ML estimates for real and hypothetical materials

With ML-r2SCAN with hybrid band edges, we obtain for a ML MoTe2 channel with an a-LaPO4 dielectric (remark: a learned potential made the glass; this method failed a lab check) an electron barrier of 3.00 eV. Calculations on W2Pt12Pd18Cr3Mn5 (I-4m2) with ML-r2SCAN meta-GGA yield a plasma frequency of 2.80 eV.